{"compound": "Sn2Ge3Bi4S6O32", "space_group": "#115", "method": "ML-r2SCAN+rVV10", "estimated dE_g^dir/d ln V [eV]": -0.7}
{"compound": "ZnSbO3", "space_group": "Pnma", "method": "ML-r2SCAN+U", "estimated dE_g^dir/d ln V [eV]": -1.4}
{"compound": "Al2FeTeSe3", "space_group": "#1", "method": "ML-r2SCAN+rVV10", "estimated dE_g^dir/d ln V [eV]": 0.7}
{"compound": "Al4CaBeO8", "space_group": "#44", "method": "ML-r2SCAN", "estimated dE_g^dir/d ln V [eV]": -5.2}
{"compound": "ZrGa5Y3O14", "space_group": "#150", "method": "ML-r2SCAN", "estimated dE_g^dir/d ln V [eV]": -4.9}
{"compound": "NiCu2Mn10Mg2Cl30", "space_group": "#12", "method": "ML-r2SCAN+U+rVV10", "estimated dE_g^dir/d ln V [eV]": 0.9}
{"compound": "NdKS2", "space_group": "#166", "method": "ML-r2SCAN+rVV10", "remark": "4f levels left out", "estimated dE_g^dir/d ln V [eV]": 1.9}
{"compound": "OsK2NF5", "space_group": "#62", "method": "ML-r2SCAN", "estimated dE_g^dir/d ln V [eV]": 0.3}
{"compound": "ZnAsP", "space_group": "#1", "method": "ML-r2SCAN", "estimated dE_g^dir/d ln V [eV]": -0.1}
{"compound": "ReMgH9", "space_group": "#194", "method": "ML-r2SCAN", "estimated dE_g^dir/d ln V [eV]": 1.2}
{"compound": "Pt3HgO6", "space_group": "#65", "method": "ML-r2SCAN+U", "estimated dE_g^dir/d ln V [eV]": -3.4}
{"compound": "La3AsS3", "space_group": "#161", "method": "ML-r2SCAN", "estimated dE_g^dir/d ln V [eV]": 1.6}